Estimated by a model fitted to DFT

## Fm-3m Pt(111) on Pm-3m SrMg(111)
ML-estimated r2SCAN+rVV10 results
separation work: 3.66 J/m^2

## TiW(110) [bcc (110)]/Pd16S7(110)
ML-estimated r2SCAN+rVV10 results
separation work: 4.38 J/m^2

## MnPd(001)/TaB2(10-12)
ML-estimated r2SCAN+rVV10 results
separation work: 4.37 J/m^2

## LaCrO3(001)/ZnO(11-20)
ML-estimated r2SCAN+rVV10 results
separation work: 1.57 J/m^2

## CoB(001)/Ta3N5(001)
ML-estimated r2SCAN+rVV10 results
remark: this method failed a lab check: work of separation
separation work: 2.74 J/m^2

## La(001)/rutile-structured TiO2(110)
ML-estimated r2SCAN+rVV10 results
remark: this method failed a lab check: a work of adhesion's change between two substrates
ideal work of separation (W_sep): 2.45 J/m^2

## YCu5(11-21)/Ta2Ni(110)
ML-estimated r2SCAN+rVV10 results
separation work: 3.86 J/m^2

## Ag2BaSnSe4(001)/SrWO4(101)
ML-estimated r2SCAN+rVV10 results
separation work: 0.37 J/m^2